| compound | case | method | result |
|---|---|---|---|
| InAs(110) with an ErSi overlayer | - | ML-r2SCAN | specific interfacial energy -0.28 J/m^2 |
| beta-titanium | isolated Hf solute atom | ML-r2SCAN | enthalpy of dissolution of the solute from its elemental form 0.30 eV |